Machine-learning estimates, not calculations

Compound; System; Theory; Remark; Result
theta-alumina; germanium–hydrogen defect pair (Ge_Al–Hᵢ); ML-estimated HSE06; shallow levels aren't counted; transition level (0/2-) above E_v 5.9 eV
w-aluminum nitride; magnesium–phosphorus defect pair (Mg_Al–P_N); ML-estimated HSE06; shallow levels aren't counted; acceptor ionization energy (0/-) 1.95 eV